Surrogate-model predictions

Formula, Space group, System, Method, Remark, Result
monoclinic ZnGaInO4, P2/m, "Hf-vacancy pair (HfGa–VGa), an ordered alloy", ML-estimated HSE06, shallow levels aren't counted, transition level above valence band (+1/-1) 1.3 eV
HfSiO4, I41/amd, In on Hf's site next to Sc on Si's site, ML-estimated HSE06, -, binding energy (positive if they attract) (Fermi level at mid-gap) -0.29 eV
4H-SiC, -, "Co hopping between interstitial positions, 2+ charge state", ML-r²SCAN, -, migration barrier 2.35 eV
Si2N2O, Cmc21, K on Si's site next to interstitial Co, surrogate HSE06, shallow levels aren't counted, transition level above valence band (-2/-3) 6.55 eV
monoclinic ZrO2, P21/c, S-Y pair (SO–YZr), surrogate HSE06, shallow levels aren't counted, transition level above valence band (+3/+1) 1.62 eV
monoclinic ZrHfO4, Pc, "Al-Cd pair (AlZr–CdHf), an ordered alloy", ML-predicted HSE06, shallow levels aren't counted, transition level above valence band (+1/0) 0.7 eV
2H-AlN, -, Sb-Cl pair (Sb_Al–Cl_i), ML-predicted HSE06, -, binding energy (positive if they attract) (Sb_Al(+2) + Cl_i(-1) → Sb_Al–Cl_i(+1)) 1.6 eV
tetragonal SrTiO3, I4/mcm, Cu on Ti's site next to Hf on Sr's site, ML-predicted HSE06, shallow levels aren't counted, transition level above valence band (+1/0) 1.32 eV